Output of a DFT surrogate (not first-principles results)

K2RbI3 (Immm, orthorhombic) / ML-r²SCAN+rVV10 / electron effective mass: 0.35 m_e
YMg16Si7O31F (R3m, rhombohedral) / ML-r2SCAN / shear modulus: 90 GPa
YScSe3 (C2/m, monoclinic), rhodium atom occupying an yttrium lattice site / ML-r²SCAN+rVV10 with HSE06 band edges (remark: further charges may be stable) / transition level above valence band (0/-1): 0.82 eV
Ag3NiBr8 (C2/m, monoclinic) / ML-r²SCAN+U+rVV10 / predicted band gap: 0.00 eV
ZrN (100) [Fm-3m]/Ti2O (10-10) [P-3m1] / ML-r²SCAN+rVV10 (remark: this method failed a lab check) / work of separation: 3.24 J/m²
SrSc2Se4 (Cm, monoclinic), antisite strontium on the scandium sublattice / ML-HSE06 (remark: further charges may be stable) / transition level above valence band (0/-1): 0.03 eV
BiCoO3 (Pcca, orthorhombic) / ML-r2SCAN / electron effective mass: 3.3 m_e
PrSF (001) [P4/nmm]/Si (111) [Fd-3m] stack / ML-r²SCAN+rVV10 with HSE06 band edges (remark: 4f levels left out) / valence offset (film less substrate): -1.91 eV